Rough figures, taken from calculations and perturbed at random.

For As for Si in plane 4 (site 6, with 4 Si as neighbours) at a contact of amorphous Ti0.50Si0.50 on Si, wide sample 6, approximate r2SCAN (VASP, unrelaxed, k points: 3) gives the segregation energy E_seg from the bulk as -0.53 eV.
The table lists the approximate DFT-HSE06 (0/2-) charge transition level above the VBM for the Ge-Si pair (GeAl–SiAl) in alpha-Al2O3 as about 6.89 eV.
Method: approximate DFT-r2SCAN; property: E_b ((F(O)–O(i))⁺ from F(O)⁺ + O(i)⁰, positive means attraction); structure: the F-O pair (F(O)–O(i)) in ordered Hf0.5Zr0.5O2 (#7, an ordered alloy) (remark: the host may rearrange around F_O–O_i(+1)); value: 0.21 eV.
Note on a film of monoclinic ZrSe3 (001) on orthorhombic HfGeTe4 (010): ΔE_v (ZrSe3 relative to HfGeTe4) with approximate r2SCAN+rVV10 with HSE06 band edges is about -1.0 eV.
According to approximate DFT-HSE06, the E_b (Fermi energy at the conduction band edge, positive means attraction) for the Cl-Na pair (ClTe–NaCd) in sphalerite-type CdTe equals about 0.91 eV.
The value we adopt for the approximate r2SCAN+rVV10 with HSE06 band edges ΔE_c (SiC relative to TlF) of a film of SiC (110) [F-43m] on orthorhombic TlF (100) is about 0.4 eV.
Using approximate r2SCAN+rVV10 with HSE06 band edges, we find that the ΔE_c (SnS2 relative to PbI2) for a SnS2/PbI2 heterobilayer is -0.5 eV.
The approximate DFT-HSE06 number for the E_b (neutral defects, positive means attraction) of the Hf-In pair (HfGa–InGa) in beta-Ga2O3 is about 0.11 eV.
When the Si-Sn pair (SiC–SnC) in C (#227) (remark: Si_C–Sn_C(-2) may not be converged) is treated with approximate DFT-HSE06, the (0/2-) charge transition level below the CBM is 0.5 eV.
Result for vacancy-mediated Al diffusion on the Si sublattice in 4H-CSi (q=-1, unpaired electrons: 2), approximate DFT-r2SCAN level, migration energy in the (0 0 1) plane: 4.8 eV.
